Estimated by a model fitted to DFT

With estimated HSE06, we obtain for the -1 state of vacancy-mediated Bi_C (V_C partner) in SiC (F-43m) (3C) an energy barrier for diffusion (excluding formation) of 5.47 eV. With ML-estimated r2SCAN, we obtain for N_O bound to a nearest-neighbour O vacancy in the +3 charge state in quartz-type GeO2 a migration enthalpy of 2.52 eV. With estimated HSE06, we obtain for the interstitial Ar atom in charge state -2 in hafnon, HfSiO4 a diffusion barrier of 0.64 eV. Calculations on Sc_i, q = +1 in BeO (wurtzite) with surrogate r2SCAN yield a migration barrier of 1.26 eV.